Estimates for ideal, clean interfaces

cubic Ca3SnO (110) deposited on tetragonal Cu2CdSiTe4 (110) by surrogate r²SCAN+rVV10 -> interfacial work of separation 1.31 J m⁻²
CsCl-type TbZn (110) deposited on hexagonal Nb5N6 (10-10) by surrogate r²SCAN+rVV10 -> interfacial work of separation 3.5 J m⁻²
Cmcm TaB(001) on P63/mmc Co(10-10) by surrogate r²SCAN+rVV10 -> interfacial work of separation 4.18 J m⁻²
cubic PtP2 (100) deposited on orthorhombic SrBi2Ta2O9 (100) by surrogate r²SCAN+rVV10 -> interfacial work of separation 1.97 J m⁻²
orthorhombic ScGe2 (010) deposited on orthorhombic YSi (001) by surrogate r²SCAN+rVV10 -> interfacial work of separation 2.11 J m⁻²
pyrite-type PdAs2 (100) deposited on monoclinic Pt6Si5 (001) by surrogate r²SCAN+rVV10 -> interfacial work of separation 2.14 J m⁻²
Pt (111)–Al-ended 211 MAX-structured Nb2AlC (0001) interface by surrogate r²SCAN+rVV10 (remark: this method has passed no lab check, and failed one on pairs that react) -> interfacial work of separation 5.16 J m⁻²
Ir (111)–rock salt-structured NaF (110) interface by surrogate r²SCAN+rVV10 (remark: this method failed a lab check: a work of adhesion's change between two substrates) -> interfacial work of separation 0.6 J m⁻²
hexagonal Ta2GaC (0001) deposited on monoclinic NbTe2 (20-1) by surrogate r²SCAN+rVV10 -> interfacial work of separation 1.98 J m⁻²
P42/n Hf3Ge(100) on I4/mcm Mo2B(001) by surrogate r²SCAN+rVV10 -> interfacial work of separation 4.31 J m⁻²
orthorhombic Cr3C2 (001) deposited on trigonal Co2AlSi2 (0001) by surrogate r²SCAN+rVV10 -> interfacial work of separation 3.9 J m⁻²
monoclinic TiO (20-1) deposited on orthorhombic ZrSi (111) by surrogate r²SCAN+rVV10 -> interfacial work of separation 2.08 J m⁻²
rhombohedral KHoS2 (10-14) deposited on tetragonal La2O2Te (102) by surrogate r²SCAN+rVV10 -> interfacial work of separation 0.87 J m⁻²
hexagonal ScB2 (10-11) deposited on orthorhombic Mg2SiO4 (100) by surrogate r²SCAN+rVV10 (remark: this method failed a lab check: work of separation) -> interfacial work of separation 1.19 J m⁻²
orthorhombic Hf3AlN (021) deposited on cubic CdF2 (111) by surrogate r²SCAN+rVV10 (remark: this method failed a lab check: work of separation) -> interfacial work of separation 2.47 J m⁻²
tetragonal TiAl3 (112) deposited on cubic Nb3Pt (110) by surrogate r²SCAN+rVV10 -> interfacial work of separation 3.9 J m⁻²